Estimated by a model fitted to DFT

When the ZrN (100)/Ag2SiS3 (001) interface is calculated with surrogate r2SCAN+rVV10 (remark: this method failed a lab check: work of separation), the work of separation is 1.08 J/m². When Pmmn Cu3Al(021) on P63/mmc Ta2AlC(0001) is calculated with surrogate r2SCAN+rVV10, the work of separation is 4.41 J/m². We ran surrogate r2SCAN+rVV10 on the ThNi2 (10-10)/NbFeSb (110) interface (remark: this method failed a lab check: work of separation) and found that its work of separation is 3.7 J/m². When the Mg (10-10)/Ba4As2O (001) interface is calculated with surrogate r2SCAN+rVV10 (remark: this method failed a lab check: work of separation), the work of separation is 0.96 J/m². We ran surrogate r2SCAN+rVV10 on CoAl (110) in contact with HfSi (111) (remark: this method has passed no lab check, and failed one on pairs that react) and found that its work of separation is 3.17 J/m². When the LaRh2 (111)/Si (110) interface is calculated with surrogate r2SCAN+rVV10 (remark: this method failed a lab check: work of separation), the work of separation is 2.94 J/m². When the Mo5Si3 (110)/Zr5Si3 (10-10) interface is calculated with surrogate r2SCAN+rVV10, the work of separation is 3.92 J/m². When the Nb2AlC (0001)/WSi2 (101) interface is calculated with surrogate r2SCAN+rVV10, the work of separation is 4.52 J/m². When P4/nmm TmOI(001) on I41/a CaMoO4(001) is calculated with surrogate r2SCAN+rVV10, the work of separation is 0.3 J/m². We ran surrogate r2SCAN+rVV10 on the Hf3Ge (100)/CaO (100) interface (remark: this method failed a lab check: work of separation) and found that its work of separation is 1.15 J/m². We ran surrogate r2SCAN+rVV10 on the BaSrTi2O6 (110) [perovskite (100)]/Ba2ZnO3 (001) interface and found that its work of separation is 1.88 J/m². When R-3c Zr3O(0001) on P63/mmc NiSb(10-10) is calculated with surrogate r2SCAN+rVV10, the work of separation is 2.96 J/m².